formula	space group	system	functional	remark	result
amorphous SiO2/HfO2 with a mixed-oxide dipole layer (75% Te, 25% Zr)	-	-	ML-r2SCAN	a learned potential made the glass; this method failed a lab check; the HfO2 is largely crystalline	threshold voltage shift -0.72 V
Hf2Ni/indium phosphide (100) metal-semiconductor junction	-	-	ML-r2SCAN with HSE06 band edges	this method failed a lab check	n-type Schottky barrier 0.3 eV
WIrSi (210) surface	No. 62	-	ML-RPBE	-	adsorption energy of CO calculated with the RPBE functional -1.7 eV
Pt (platinum)	No. 166	gallium dissolved at low concentration	ML-r2SCAN+rVV10	-	ΔH_sol (elemental solute reference) -1.8 eV
CuCd2GaS4	C2221	-	ML-HSEsol	-	high-frequency dielectric constant 5.7
CeW3Pt2 (10-10) surface	No. 191	-	ML-RPBE	-	electron work function 3.2 eV
K0.5Ag0.5NbO3/potassium niobate heterojunction, coherently strained to (001)-oriented GdScO3	-	-	an ML model of a dielectric-dependent hybrid + spin-orbit coupling	this method failed a lab check	conduction band offset of KNbO3 with respect to K0.5Ag0.5NbO3 -0.1 eV
ZrScC2	R-3m	-	ML-PBEsol	-	ρ(300 K) 11 micro-ohm cm
platinum digermanide/AlGaN2(0001) metal-semiconductor junction	-	-	ML-r2SCAN	-	interfacial energy per unit area (γ_int) 1.4 J m⁻²
Fe2As3Se	C2/m	(110) surface	ML-r2SCAN+rVV10	-	surface energy σ 0.9 J m⁻²
Y4GeO8	Pnma	interstitial H, in the growth that favours it most	ML-r2SCAN with HSE06 band edges	further charges may be stable	E_form (EF at midgap) 0.8 eV
KNa4Ca4(AsO4)4F	No. 1	-	ML-r2SCAN, quasi-harmonic to first order	-	mean linear thermal expansion coefficient at room temperature from r2SCAN 18 10⁻⁶/K